Surrogate-model predictions for real and hypothetical materials (not simulated directly):

ML-HSE06 with spin-orbit coupling run on Ba4O10Si3 [I4/mmm] finished: estimated electronic band gap = 4.33 eV
ML-DFT (r2SCAN) run on Al5F23K8 [C222_1] (remark: without LO-TO splitting) finished: highest phonon wavenumber at q = 0 (without LO–TO splitting) = 706 cm⁻¹
ML-r2SCAN+rVV10 with HSE06 band edges run on P6_3/mcm Zr5Si3(10-10)/I-42d AgGaS2(101) stack (remark: this method failed a lab check) finished: Schottky barrier Φ_n = 0.61 eV
ML-DFT (r2SCAN) run on Ga4O11Sn2Zn2 [P3] finished: optical dielectric constant calculated with r2SCAN = 4.13
ML-r2SCAN+rVV10 run on Ag(111) deposited on MoSi-terminated Mo5Si3(110) (W5Si3 type) (remark: this method failed a lab check) finished: interfacial cleavage energy = 2.56 J m-2
ML-r2SCAN+rVV10 run on BaP2Sn2 [R3m], (10-14) facet, from the bulk band edges finished: ionization potential (IP) = 3.50 eV
ML-r2SCAN+rVV10 run on BaZnAl2S5 [Pna21] finished: average electron effective mass = 0.61 m0
ML-DFT (r2SCAN) run on amorphous SiO2/HfO2 gate stack with 75% La–25% Sc oxide dipole layer (remark: a learned potential made the glass; this method failed a lab check; the HfO2 is largely crystalline) finished: threshold voltage shift ΔV_th = -0.540 V
ML-hybrid DFT (HSE06) run on Hg9Ir3O32Ru2Y6Zn3 [C2/c] finished: clamped-ion dielectric permittivity ε(∞) = 5.84
ML-r2SCAN+rVV10 run on AgHg7Mg7ReS8Se8 [Pm] finished: incompressibility = 52 GPa
ML-DFT (r2SCAN) run on Al24Cu24Hf3Zn [Immm] finished: shear modulus = 79 GPa
ML-r2SCAN+rVV10 run on monolayer Bi2Se3 supported on NiSi2(110) finished: energy per unit area to separate the interface into unrelaxed slabs = 0.42 J m-2
ML-DFT (r2SCAN) run on Zr in Ag at 600 K finished: GB segregation free energy = -0.14 eV
ML-DFT (r2SCAN) run on Nb, dilute V impurity finished: solution energy referenced to the solute's elemental chemical potential = 0.25 eV
ML-HSE06 + SOC run on CdSe0.75Te0.25/CdSe on InP(110) (remark: this method failed a lab check) finished: valence band offset E_v(CdSe0.75Te0.25) − E_v(CdSe) = 0.41 eV
ML-DFT (r2SCAN) run on AuLa2Pt4Si3 [P-3m1] finished: formation enthalpy = -1.04 eV atom⁻¹